Approximate values from a learned model for materials that may not exist:

We ran ML-r2SCAN+rVV10 with HSE06 band edges on a nickel substitutional on gallium (NiGa) in GaSb (gallium antimonide) (P63mc, #186) (at the allowed chemical potentials that minimize its formation energy) (remark: further charges may be stable) and found that its defect formation energy at mid-gap is 1.25 eV. We ran ML-r2SCAN and r2SCAN+rVV10 on Cu3In3Ga2P2S6 (Cm, #8) and found that its static relative permittivity is 11.6. We ran ML-DFT (r2SCAN) on the La-Cu-Ru-Ga compound LaCuRu2Ga2 (P-3m1, #164) and found that its bulk modulus K is 128 GPa. When 1L SnSe2 in contact with Ag(110) is calculated with ML-r2SCAN+rVV10 with HSE06 band edges (remark: this method failed a lab check), the n-type barrier height is 0.02 eV. We ran ML-DFT (r2SCAN) on BaGa5Sn2 (Immm) and found that its plasma frequency is 5.48 eV. We ran ML-r2SCAN+D3 on melt-quenched amorphous Se37Ge32Ga23S8 (remark: a learned potential made the glass) and found that its energy of formation is -0.29 eV/atom. When a manganese substitutional on arsenic (MnAs) in Ba3Si2As4 (C2/c, #15) is calculated with ML-r2SCAN+rVV10 with HSE06 band edges (remark: further charges may be stable), the E(+1/0) - E_VBM is 0.57 eV. When a-Fe55Ta19P16Zr10 is calculated with ML-DFT (r2SCAN) (remark: a learned potential made the glass), the density is 9.42 g/cc. When melt-quenched amorphous SiO2-ZrO2-Y2O3-GeO2 (41.1 mol% ZrO2, 8.1 mol% Y2O3 and 6.5 mol% GeO2, balance SiO2) is calculated with ML-r2SCAN with HSE06's shift (remark: a learned potential made the glass; this method failed a lab check), the predicted band gap energy by the Tauc method is 5.62 eV. We ran ML-DFT (r2SCAN) on CaLaF5 (calcium lanthanum fluoride) (C2/c, #15) and found that its effective mass (holes) is 4.6 mₑ. We ran ML-r2SCAN+rVV10 on GdSb3S6 (P21/m) (at 300 K) and found that its lattice thermal conductivity without isotope scattering is 1.59 W m-1 K-1. When the BiInO3/LaSc0.5Y0.5O3 heterojunction (substrate: K0.5Ag0.5NbO3(001)) is calculated with an ML model of a dielectric-dependent hybrid + spin-orbit coupling (remark: this method failed a lab check), the Ev(BiInO3) - Ev(LaSc0.5Y0.5O3) is 0.83 eV.